Properties predicted by machine learning.

[ML-DFT-HSE06] Y4CdC2N2O7 in R3c: α_el = 24.8 Å³ per formula unit
[ML-DFT-HSE06] NdYIn2O6 in P31m: α_el = 16.6 Å³ per formula unit
[ML-DFT-HSE06] HgCd2ZnSe4 in P1: α_el = 33.1 Å³ per formula unit
[ML-r2SCAN and HSE06] double perovskite LiNd2OsO6: α_el = 15.9 Å³ per formula unit
[ML-DFT-HSE06] SrHf4O8 in C2/m: α_el = 24.8 Å³ per formula unit
[ML-DFT-HSE06] Y2(SO4)3 in Pbcn: α_el = 20.7 Å³ per formula unit
[ML-DFT-HSE06] NaPaO3 in R-3: α_el = 7.9 Å³ per formula unit
[ML-DFT-r2SCAN] RbAuF4 in I4/mcm: α_el = 8.0 Å³ per formula unit
[ML-DFT-r2SCAN] Sm2Ti2O7 in C2/m: α_el = 19.6 Å³ per formula unit
[ML-DFT-HSE06] CaTi(PO4)2 in C2/m: α_el = 14.9 Å³ per formula unit
[ML-DFT-HSE06] Ba6Ta2O11 in P1: α_el = 38.5 Å³ per formula unit
[ML-DFT-HSE06] Ba2MoO2S2 in C2/c: α_el = 21.1 Å³ per formula unit
[ML-DFT-r2SCAN] Sr6NdGa(BO3)6 in R-3: α_el = 39.1 Å³ per formula unit
[ML-DFT-HSE06] InAl4Sb5 in Imm2: α_el = 53.1 Å³ per formula unit
[ML-r2SCAN and r2SCAN+rVV10] SnTeO4 in P-1: α_el = 10.3 Å³ per formula unit
[ML-DFT-HSE06] MgC4O8 in P-1: α_el = 11.2 Å³ per formula unit
[ML-DFT-r2SCAN] BiTbO3 in R3c: α_el = 10.9 Å³ per formula unit
[ML-DFT-HSE06] InAsS4 in P222: α_el = 21.3 Å³ per formula unit
[ML-r2SCAN and HSE06] BaPr2ZnO5 in P4/mbm: α_el = 16.5 Å³ per formula unit
[ML-r2SCAN and HSE06] La3MnInS7 in P6_3: α_el = 43.8 Å³ per formula unit
[ML-DFT-r2SCAN] BaSrAlSbO6 in Pm: α_el = 14.2 Å³ per formula unit
[ML-DFT-HSE06] Hf2CoMnO6 in P21/c: α_el = 14.6 Å³ per formula unit
[ML-r2SCAN+rVV10 and HSE06] CdBeTe2 in P41212: α_el = 17.5 Å³ per formula unit
[ML-DFT-HSE06] NaAlAs2O7 in C2: α_el = 11.8 Å³ per formula unit
[ML-DFT-HSE06] inverse spinel NiAl2O4 in P4_122: α_el = 6.69 Å³ per formula unit
[ML-DFT-r2SCAN] Sr5Sn2As6 in Pbam: α_el = 65.1 Å³ per formula unit
[ML-DFT-HSE06] SrAlO(BO3) in Pccn: α_el = 7.6 Å³ per formula unit
[ML-r2SCAN+rVV10 and HSE06] K2TeI6 in P21/c: α_el = 49.7 Å³ per formula unit
[ML-DFT-HSE06] ErNbO4 in Pnna: α_el = 9.3 Å³ per formula unit
[ML-DFT-HSE06] beta-BiNbO4: α_el = 11.6 Å³ per formula unit
[ML-DFT-HSE06] K2Mn3Cl8 in C2: α_el = 30.0 Å³ per formula unit
[ML-DFT-HSE06] Al2AgN3O11 in Pnna: α_el = 15.7 Å³ per formula unit